* La2ThO4S [P4/mmm, tetragonal]: ML-DD-r2SCANH with spin-orbit coupling DD-r²SCANH direct–fundamental gap difference E_g,dir − E_g 0.017 eV
* SrAg2O4 [I41/a, tetragonal]: ML-DD-r2SCANH with spin-orbit coupling DD-r²SCANH direct–fundamental gap difference E_g,dir − E_g 0.012 eV
* AgFe2GaSe2S2 [Cm, monoclinic]: ML-DD-r2SCANH with spin-orbit coupling DD-r²SCANH direct–fundamental gap difference E_g,dir − E_g 0.062 eV
* AgSc5Se4S4 [P-1, triclinic]: ML-DD-r2SCANH with spin-orbit coupling DD-r²SCANH direct–fundamental gap difference E_g,dir − E_g 0.175 eV
* K2V5Hg3O14 [C222]: ML-DD-r2SCANH with spin-orbit coupling DD-r²SCANH direct–fundamental gap difference E_g,dir − E_g 0.046 eV
* ordered Ga2Se1.5S1.5 [C222, orthorhombic]: ML-DD-r2SCANH with spin-orbit coupling DD-r²SCANH direct–fundamental gap difference E_g,dir − E_g 0.002 eV
* Cs2Ag2ZrS4 [C222]: ML-DD-r2SCANH with spin-orbit coupling DD-r²SCANH direct–fundamental gap difference E_g,dir − E_g 0.402 eV
* Na2TiS3 [C2/m, monoclinic]: ML-DD-r2SCANH with spin-orbit coupling DD-r²SCANH direct–fundamental gap difference E_g,dir − E_g 0.113 eV
* CsCu3Ge4W3S12 [P-43n, cubic]: ML-DD-r2SCANH with spin-orbit coupling DD-r²SCANH direct–fundamental gap difference E_g,dir − E_g 0.023 eV
* Sc2HfS5 [Cmcm, orthorhombic]: ML-DD-r2SCANH with spin-orbit coupling DD-r²SCANH direct–fundamental gap difference E_g,dir − E_g 0.166 eV
* lutetium phosphate (LuPO4) [C2/c, monoclinic]: ML-DD-r2SCANH with spin-orbit coupling DD-r²SCANH direct–fundamental gap difference E_g,dir − E_g 0.077 eV
* yttrium oxytelluride (Y2O2Te) [Amm2, orthorhombic]: ML-DD-r2SCANH with spin-orbit coupling DD-r²SCANH direct–fundamental gap difference E_g,dir − E_g 0.820 eV
* LiTl2AlCl6 [Fm-3m, cubic]: ML-DD-r2SCANH with spin-orbit coupling DD-r²SCANH direct–fundamental gap difference E_g,dir − E_g 0.038 eV
* Rb5Ba2NbSn2O15 [Pbcn, orthorhombic]: ML-DD-r2SCANH with spin-orbit coupling DD-r²SCANH direct–fundamental gap difference E_g,dir − E_g 0.010 eV
* Cs5Mg2BiI8F4 [P1, triclinic]: ML-DD-r2SCANH with spin-orbit coupling DD-r²SCANH direct–fundamental gap difference E_g,dir − E_g 0.030 eV
* Ba8Bi3AsSe2 [P1]: ML-DD-r2SCANH with spin-orbit coupling DD-r²SCANH direct–fundamental gap difference E_g,dir − E_g 0.010 eV
* Bi7AlGe6O24 [R3, rhombohedral]: ML-DD-r2SCANH with spin-orbit coupling DD-r²SCANH direct–fundamental gap difference E_g,dir − E_g 0.057 eV
* Rb2Ca2S3 [C2/m, monoclinic]: ML-DD-r2SCANH with spin-orbit coupling DD-r²SCANH direct–fundamental gap difference E_g,dir − E_g 0.037 eV
* MgZn2S3 [Imm2]: ML-DD-r2SCANH with spin-orbit coupling DD-r²SCANH direct–fundamental gap difference E_g,dir − E_g 0.000 eV
* Na3HfTaSi3O12 [Cc, monoclinic]: ML-DD-r2SCANH with spin-orbit coupling DD-r²SCANH direct–fundamental gap difference E_g,dir − E_g 0.021 eV
* CdInAlTe4 [I-4, tetragonal]: ML-DD-r2SCANH with spin-orbit coupling DD-r²SCANH direct–fundamental gap difference E_g,dir − E_g 0.029 eV
* BaGeN2 [P21/c, monoclinic]: ML-DD-r2SCANH with spin-orbit coupling DD-r²SCANH direct–fundamental gap difference E_g,dir − E_g 0.047 eV
* Na2ZrS3 [C2/m]: ML-DD-r2SCANH with spin-orbit coupling DD-r²SCANH direct–fundamental gap difference E_g,dir − E_g 0.267 eV
* Rb2Pb2Ge2O7 [P-3m1, trigonal]: ML-DD-r2SCANH with spin-orbit coupling DD-r²SCANH direct–fundamental gap difference E_g,dir − E_g 0.212 eV
* KLi2AsSe4 [I-42m, tetragonal]: ML-DD-r2SCANH with spin-orbit coupling DD-r²SCANH direct–fundamental gap difference E_g,dir − E_g 0.013 eV
* CsCuAlF6 [Imma]: ML-DD-r2SCANH with spin-orbit coupling DD-r²SCANH direct–fundamental gap difference E_g,dir − E_g 0.025 eV
* Ga3BN4 [I-42m, tetragonal]: ML-DD-r2SCANH DD-r²SCANH direct–fundamental gap difference E_g,dir − E_g 0.008 eV
* Ta3Tl6Co3Te8Se4 [P2/m]: ML-DD-r2SCANH with spin-orbit coupling DD-r²SCANH direct–fundamental gap difference E_g,dir − E_g 0.138 eV
* UInS2 [R-3m, rhombohedral]: ML-DD-r2SCANH with spin-orbit coupling DD-r²SCANH direct–fundamental gap difference E_g,dir − E_g 0.136 eV
* Al3CuTe3Au2Se3 [I212121, orthorhombic]: ML-DD-r2SCANH with spin-orbit coupling DD-r²SCANH direct–fundamental gap difference E_g,dir − E_g 0.010 eV
* Mg2BeN2 [R-3, rhombohedral]: ML-DD-r2SCANH with spin-orbit coupling DD-r²SCANH direct–fundamental gap difference E_g,dir − E_g 0.033 eV